These calculated values have been blurred a little, so none is exact

approximate HSE06 hybrid DFT gives a vacancy–C defect pair (V_{Si}–C_{Si}) in zinc-blende SiGe (No. 216) (compositionally ordered alloy) (remark: C_Si–v_Si(0) can rearrange into a lower defect; C_Si–v_Si can rearrange into a lower defect) a (0/-) CTL below the CBM of 0.27 eV.

approximate HSE06 hybrid DFT predicts that an O–As defect pair (O_{C}–As_{C}) in diamond (carbon) (remark: As_C–O_C(0) has rearranged away from the named sites; As_C–O_C(-1) is lower with its parts further apart) has a (0/-) CTL below the CBM of 1.88 eV.

approximate HSE06 hybrid DFT gives a vacancy–Y defect pair (V_{F}–Y_{Ca}) in cubic calcium fluoride a (2+/+) CTL below the CBM of 2.37 eV.

approximate HSE06 hybrid DFT gives a Ga atom occupying a Si lattice site (Ga_{Si}) in α-quartz silica a (+/0) CTL below the CBM of 7.58 eV.

approximate HSE06 hybrid DFT predicts that a vacancy–Mg defect pair (V_{C}–Mg_{Si}) in 4H-silicon carbide (No. 186) (remark: at or just beyond a band edge in HSE06) has a (2+/+) CTL below the CBM of 3.46 eV.

approximate HSE06 hybrid DFT predicts that O on As's site in zinc-blende GaAs (F-43m) (remark: the host may rearrange around O_As(-1)) has a (+/-) CTL below the CBM of 0.41 eV.

approximate HSE06 hybrid DFT gives B on N's site next to Mg on B's site in h-BN (P63/mmc) a (2+/+) CTL below the CBM of 3.35 eV.

approximate HSE06 hybrid DFT gives a Ti–C defect pair (Ti_{Hf}–C_{O}) in HZO (No. 7) (compositionally ordered alloy) (remark: some electrons of C_O–Ti_Hf(-3) may be the host's own) a (2-/3-) CTL below the CBM of 0.32 eV.

approximate HSE06 hybrid DFT predicts that Al on Hf's site next to Ta on Hf's site in HfO2 (Pca21) has a (+/0) CTL below the CBM of 5.4 eV.

approximate HSE06 hybrid DFT gives a Mg–F defect pair (Mg_{Al}–F_{O}) in rhombohedral LAO a (2+/+) CTL below the CBM of 5.21 eV.

approximate HSE06 hybrid DFT gives a W–Sn defect pair (W_{In}–Sn_{In}) in IGZO (No. 10) (compositionally ordered alloy) a (3+/2+) CTL below the CBM of 0.72 eV.

approximate HSE06 hybrid DFT gives a Ti–Mg defect pair (Ti_{Si}–Mg_{Si}) in β-silicon nitride (No. 176) (remark: the host may rearrange around Mg_Si–Ti_Si(+1)) a (+/0) CTL below the CBM of 5.89 eV.

approximate HSE06 hybrid DFT predicts that Ca on Al's site next to Zr on Al's site in alpha-Al2O3 (R-3c) has a (+/0) CTL below the CBM of 7.34 eV.

approximate HSE06 hybrid DFT predicts that a Zn–Li defect pair (Zn_{Ga}–Li_{Ga}) in hexagonal gallium nitride (remark: the host may rearrange around Li_Ga–Zn_Ga(0)) has a (0/-) CTL below the CBM of 2.27 eV.